Machine-learning estimates, not calculations

We ran ML-estimated r2SCAN+rVV10 on Ba2Nb5O9(001) (P4/mmm) with a Mo2N(001) (I41/amd) overlayer and found that its work per unit area to separate the interface into two free surfaces is 3 J m-2.

We ran ML-estimated r2SCAN+rVV10 on TiCoSb(110) (F-43m) with an AlInAs2(112) (P-4m2) [zincblende (110)] overlayer and found that its work per unit area to separate the interface into two free surfaces is 2.27 J m-2.

When Nb3Si2(111) (P4/mbm) with a PdHg(110) (P4/mmm) overlayer is calculated with ML-estimated r2SCAN+rVV10, the work per unit area to separate the interface into two free surfaces is 2.77 J m-2.

When MgO(100) (Fm-3m) with a SrCl2(111) (Fm-3m) overlayer is calculated with ML-estimated r2SCAN+rVV10, the work per unit area to separate the interface into two free surfaces is 0.24 J m-2.

We ran ML-estimated r2SCAN+rVV10 on TaSi2(10-10) (P6422) with a CuS(0001) (P63/mmc) overlayer and found that its work per unit area to separate the interface into two free surfaces is 2.58 J m-2.

We ran ML-estimated r2SCAN+rVV10 on the Pd(111)/TaN-terminated ε-Fe2N-type Ta2N(11−21) interface (remark: this method has passed no lab check, and failed one on pairs that react) and found that its reversible work per unit area to separate the interface into two free surfaces is 4.6 J m-2.

When TaO2(110) (P42/mnm) with a Mo(100) (Im-3m) overlayer is calculated with ML-estimated r2SCAN+rVV10, the work per unit area to separate the interface into two free surfaces is 2.57 J m-2.

We ran ML-estimated r2SCAN+rVV10 on Mo3Al2C(110) (P4132) with a Rh(110) (Fm-3m) overlayer and found that its work per unit area to separate the interface into two free surfaces is 5.52 J m-2.

When Si2CN4(100) (Aea2) with a Ba2OTe(001) (P4/nmm) overlayer is calculated with ML-estimated r2SCAN+rVV10, the work per unit area to separate the interface into two free surfaces is 0.55 J m-2.

We ran ML-estimated r2SCAN+rVV10 on SrTl(110) (Pm-3m) with a Ta3Al2C(110) (P4132) overlayer and found that its work per unit area to separate the interface into two free surfaces is 2.23 J m-2.

When ZrOS(110) (P213) with a CuInSe2(110) (I-42d) overlayer is calculated with ML-estimated r2SCAN+rVV10, the work per unit area to separate the interface into two free surfaces is 1.1 J m-2.

We ran ML-estimated r2SCAN+rVV10 on CaZnF4(001) (I41/a) with a RbHoO2(10-14) (R-3m) overlayer and found that its work per unit area to separate the interface into two free surfaces is 0.82 J m-2.

When Mg2Sn(110) (Fm-3m) with a LiAlSi(110) (F-43m) overlayer is calculated with ML-estimated r2SCAN+rVV10, the work per unit area to separate the interface into two free surfaces is 1.01 J m-2.

We ran ML-estimated r2SCAN+rVV10 on ScAs(100) (Fm-3m) with a TiGe2(111) (Fddd) overlayer and found that its work per unit area to separate the interface into two free surfaces is 0.95 J m-2.

When TlInS2(0001) (P63/mmc) with a BN(0001) (P63/mmc) overlayer is calculated with ML-estimated r2SCAN+rVV10, the work per unit area to separate the interface into two free surfaces is 0.23 J m-2.

We ran ML-estimated r2SCAN+rVV10 on the Au(001)/rhombohedral perovskite-type LaAlO3(10−14) interface (remark: this method failed a lab check: a work of adhesion's change between two substrates) and found that its reversible work per unit area to separate the interface into two free surfaces is 0.9 J m-2.

We ran ML-estimated r2SCAN+rVV10 on the Al3Sc(111)/tugarinovite-type WO2(111) interface (remark: this method has passed no lab check, and failed one on pairs that react) and found that its reversible work per unit area to separate the interface into two free surfaces is 1.88 J m-2.

We ran ML-estimated r2SCAN+rVV10 on TaON(100) (P21/c) with an AgYTe2(001) (P-421m) overlayer and found that its work per unit area to separate the interface into two free surfaces is 1.09 J m-2.

We ran ML-estimated r2SCAN+rVV10 on Fm-3m NdS(100) on F-43m CdS(100) (remark: this method failed a lab check: work of separation) and found that its work per unit area to separate the interface into two free surfaces is 1.23 J m-2.

We ran ML-estimated r2SCAN+rVV10 on P63/mcm Hf5Al3N(10-10) on Pm-3m NbIr3(110) and found that its work per unit area to separate the interface into two free surfaces is 5.28 J m-2.

We ran ML-estimated r2SCAN+rVV10 on Ta(100) (Im-3m) with a Ta2N(11-2-1) (P-31m) overlayer and found that its work per unit area to separate the interface into two free surfaces is 4.26 J m-2.

We ran ML-estimated r2SCAN+rVV10 on the Sr(111)/cubic perovskite-type KTaO3(110) interface (remark: this method failed a lab check: a work of adhesion's change between two substrates) and found that its reversible work per unit area to separate the interface into two free surfaces is 1.15 J m-2.

We ran ML-estimated r2SCAN+rVV10 on Pm-3n Mo3Si(110) on Fd-3m NdMg2(110) and found that its work per unit area to separate the interface into two free surfaces is 3.32 J m-2.

We ran ML-estimated r2SCAN+rVV10 on RuSi(100) (P213) with a RuAl(100) (Pm-3m) overlayer (remark: this method failed a lab check: work of separation) and found that its work per unit area to separate the interface into two free surfaces is 4.94 J m-2.

When CaSnO3(01-12) (R-3) with a ThRh3(110) (Pm-3m) overlayer is calculated with ML-estimated r2SCAN+rVV10 (remark: this method failed a lab check: work of separation), the work per unit area to separate the interface into two free surfaces is 2.27 J m-2.

When I4/mcm BaTe2(112) on I-42m Ag2BaGeS4(001) is calculated with ML-estimated r2SCAN+rVV10, the work per unit area to separate the interface into two free surfaces is 0.57 J m-2.

We ran ML-estimated r2SCAN+rVV10 on ZrTe3(10-1) (P21/m) with a Pd3B(001) (Pnma) overlayer and found that its work per unit area to separate the interface into two free surfaces is 1.63 J m-2.

When the Ca(001)/TaN(11−20) (ε-TaN type) interface is calculated with ML-estimated r2SCAN+rVV10 (remark: this method has passed no lab check, and failed one on pairs that react), the reversible work per unit area to separate the interface into two free surfaces is 2.2 J m-2.

When CoSi2(111) (Fm-3m) with a NbIr(100) (P4/mmm) overlayer is calculated with ML-estimated r2SCAN+rVV10, the work per unit area to separate the interface into two free surfaces is 4.32 J m-2.

We ran ML-estimated r2SCAN+rVV10 on Cu3VSe4(100) (P-43m) with a BaWO4(001) (I41/a) overlayer and found that its work per unit area to separate the interface into two free surfaces is 0.64 J m-2.

When Fd-3m LaNi2(110) on P-62m Pd2Ge(10-10) is calculated with ML-estimated r2SCAN+rVV10, the work per unit area to separate the interface into two free surfaces is 2.9 J m-2.

When BaAg5(11-21) (P6/mmm) with a NdCd(110) (Pm-3m) overlayer is calculated with ML-estimated r2SCAN+rVV10, the work per unit area to separate the interface into two free surfaces is 1.73 J m-2.